Estimates for ideal, clean interfaces

{"formula": "film of hexagonal Ti(0001) on orthorhombic Pd₇Se₄(010)", "xc": "ML-estimated r2SCAN+rVV10", "interface separation energy [J/m2]": 4.2}
{"formula": "film of cubic Sr₃SnO(100) on tetragonal ZrO₂(001)", "xc": "ML-estimated r2SCAN+rVV10", "remark": "this method failed a lab check: work of separation", "interface separation energy [J/m2]": 1.8}
{"formula": "film of tetragonal K₂UO₄(001) on cubic NaF(100)", "xc": "ML-estimated r2SCAN+rVV10", "interface separation energy [J/m2]": 0.3}
{"formula": "Pm-3m TaIr3(100) on I-4 Zr3Te(100)", "xc": "ML-estimated r2SCAN+rVV10", "interface separation energy [J/m2]": 4.5}
{"formula": "film of cubic LaPt₂(111) on L12 NbIr₃(111)", "xc": "ML-estimated r2SCAN+rVV10", "interface separation energy [J/m2]": 3.9}
{"formula": "film of cubic TiW(100) [bcc (100)] on cubic TiRu(110)", "xc": "ML-estimated r2SCAN+rVV10", "interface separation energy [J/m2]": 4.4}
{"formula": "film of hexagonal SrIn₂P₂(101̄0) on cubic BaZrO₃(110)", "xc": "ML-estimated r2SCAN+rVV10", "interface separation energy [J/m2]": 0.6}
{"formula": "film of cubic Si(100) on tetragonal Si₃Ge(110) [diamond structure (100)]", "xc": "ML-estimated r2SCAN+rVV10", "interface separation energy [J/m2]": 1.9}